Estimates for ideal, clean interfaces

Pm-3m NbRh3(100) on Pmn21 Ag3PS4(010) | ML-predicted r²SCAN+rVV10 (remark: this method failed a lab check: work of separation) | work of separation: 2.4 J/m²